Compound	Symmetry	Functional	Estimated band gap [eV]
MgPaS2O5	No. 31	ML-HSE06 hybrid DFT	2.6